Surrogate-model predictions

m-ZrO2, Nb at the Zr position paired with W at the Zr position
functional: estimated hybrid DFT (HSE06)
remark: shallow levels aren't counted
transition level above valence band (-1/-2): 4.97 eV

HfZrO4 (Pc), Sr at the Hf position paired with Ti at the Hf position, alloy with ordered site occupancy
functional: ML-hybrid DFT (HSE06)
remark: shallow levels aren't counted
transition level below conduction band (+1/0): 4.94 eV

monoclinic HfO2, As at the O position paired with F in an interstitial position
functional: ML-predicted hybrid DFT (HSE06)
binding energy (positive if they attract) (As_O(+3) + F_i(-1) → As_O–F_i(+2)): 2.28 eV

Y2O3 (Ia-3), interstitial Hf diffusion, bixbyite, q=+4
functional: estimated DFT (r2SCAN)
migration barrier: 2.07 eV

ceria (CeO2), C at the O position paired with In at the Ce position
functional: estimated hybrid DFT (HSE06)
remark: shallow levels aren't counted
transition level above valence band (+3/+1): 2.43 eV

BeO (P63mc), Ta migration by the vacancy mechanism, wurtzite, on Be's site, paired with a vacancy of Be, charge +1
functional: ML-estimated DFT (r2SCAN)
migration barrier: 2.74 eV

GeO2 (P42/mnm), diffusion of the Be_Ge-V_Ge complex, rutile, q=-6
functional: ML-predicted DFT (r2SCAN)
migration barrier: 2.2 eV

hafnon (HfSiO4), Al at the Si position paired with a Hf vacancy
functional: ML-estimated hybrid DFT (HSE06)
binding energy (positive if they attract) (Al_Si(-1) + v_Hf(+1) → Al_Si–v_Hf(0)): 0.85 eV

beta-Ga2O3, Te at the O position paired with a native O interstitial
functional: estimated hybrid DFT (HSE06)
binding energy (positive if they attract) (Fermi level at the host's own trapped hole's level): 0.72 eV

cubic Sc2O3 (Ia-3), Be in an interstitial position paired with Li in an interstitial position
functional: ML-estimated hybrid DFT (HSE06)
binding energy (positive if they attract) (Be_i(+2) + Li_i(+1) → Be_i–Li_i(+3)): -0.35 eV

wurtzite GaN (P63mc), F on N's site next to Mo on Ga's site
functional: surrogate hybrid DFT (HSE06)
remark: shallow levels aren't counted
transition level above valence band (+2/+1): 2.37 eV

β-Si3N4 (P63/m), In at the Si position paired with Ti at the Si position
functional: estimated hybrid DFT (HSE06)
remark: shallow levels aren't counted
transition level below conduction band (-1/-2): 1.54 eV

cubic BAs (F-43m), interstitial Cl next to interstitial Co
functional: surrogate hybrid DFT (HSE06)
binding energy (positive if they attract) (Cl_i(0) + Co_i(+1) → Cl_i–Co_i(+1)): 0.59 eV

h-BN, F at the N position paired with Ga at the B position
functional: ML-estimated hybrid DFT (HSE06)
remark: shallow levels aren't counted
transition level above valence band (-1/-2): 5.34 eV

GaAs, interstitial O diffusion, q=0
functional: ML-hybrid DFT (HSE06)
migration barrier: 2.09 eV

anatase TiO2 (I41/amd), C at the Ti position paired with Re at the Ti position
functional: ML-predicted hybrid DFT (HSE06)
remark: shallow levels aren't counted
transition level above valence band (+4/+3): 0.33 eV

2H-WS2 (P63/mmc), La at the W position paired with Zr at the W position
functional: ML-estimated hybrid DFT (HSE06)
remark: shallow levels aren't counted
transition level above valence band (-2/-3): 1.33 eV

Si, diffusion of the Y_Si-V_Si complex, q=+3
functional: ML-DFT (r2SCAN)
migration barrier: 2.13 eV

2H-WSe2 (P63/mmc), S at the Se position paired with Si at the Se position
functional: surrogate hybrid DFT (HSE06)
binding energy (positive if they attract) (S_Se(0) + Si_Se(0) → S_Se–Si_Se(0)): 0.11 eV

SnO2 (P42/mnm), interstitial Co diffusion, rutile, q=+1
functional: surrogate DFT (r2SCAN)
migration barrier: 0.5 eV

SiO2 (P3221), diffusion of the Se_O-V_O complex, α-quartz, q=-2
functional: ML-hybrid DFT (HSE06)
migration barrier: 5.13 eV

GaP, Fe at the Ga position paired with F in an interstitial position
functional: estimated hybrid DFT (HSE06)
binding energy (positive if they attract) (Fe_Ga(-1) + F_i(-1) → Fe_Ga–F_i(-2)): -0.23 eV

α-Al2O3 (R-3c), Mg on Al's site next to interstitial Cr
functional: estimated hybrid DFT (HSE06)
binding energy (positive if they attract) (Mg_Al(-1) + Cr_i(-1) → Mg_Al–Cr_i(-2)): -0.19 eV

Si2N2O (Cmc21), interstitial Zr diffusion, orthorhombic, q=0
functional: estimated DFT (r2SCAN)
migration barrier: 0.98 eV

4H-SiC (P63mc), Cu in an interstitial position paired with K in an interstitial position
functional: ML-predicted hybrid DFT (HSE06)
remark: shallow levels aren't counted
transition level above valence band (+2/0): 2.13 eV

InGaZnO4 (P2/m), Ta at the Zn position paired with F in an interstitial position, alloy with ordered site occupancy
functional: estimated hybrid DFT (HSE06)
binding energy (positive if they attract) (Ta_Zn(+2) + F_i(-1) → Ta_Zn–F_i(+1)): 1.07 eV

cuprite Cu2O, Cl at the O position paired with Nb at the Cu position
functional: ML-estimated hybrid DFT (HSE06)
remark: shallow levels aren't counted
transition level above valence band (+1/0): 1.47 eV

MgO (Fm-3m), As on O's site next to Ti on Mg's site
functional: surrogate hybrid DFT (HSE06)
remark: shallow levels aren't counted
transition level above valence band (+2/+1): 1.58 eV

ZnSe, diffusion of the S_Se-V_Se complex, q=0
functional: ML-predicted hybrid DFT (HSE06)
migration barrier: 2.28 eV

bixbyite In2O3 (Ia-3), Y at the In position paired with Cu in an interstitial position
functional: surrogate hybrid DFT (HSE06)
binding energy (positive if they attract) (between neutral defects): 0.15 eV

tetragonal SrTiO3 (I4/mcm), As at the O position paired with Ca at the Sr position
functional: ML-predicted hybrid DFT (HSE06)
remark: shallow levels aren't counted
transition level above valence band (+3/+1): 1.73 eV

zinc-blende SiGe, Pt at the Ge position paired with Sb at the Si position, alloy with ordered site occupancy
functional: ML-predicted hybrid DFT (HSE06)
binding energy (positive if they attract) (between neutral defects): 1.08 eV